Estimates, from a fitted model

Columns: ML-estimated melting point [K]; ML-estimated volume modulus [gigapascals]; ML-estimated enthalpy of formation [eV atom⁻¹]; ML-estimated Debye temperature Θ_D [kelvin]
Ba2Mg3Ge2N6, 1589, 104, -0.80, 418
Rb3CeF6, 1191, 29.9, -3.49, 225
Gd26Pd8Ga9, 1231, 58, -0.67, 185
PrRe2, 2167, 168, -0.02, 189
H4CS2O, 365, 9.4, -0.36, 236
Li2CaS2O8, 1034, 46.2, -2.28, 447
SrSbF7, 870, 35.5, -3.03, 276
Lu2S7Si2, 1542, 57, -1.49, 276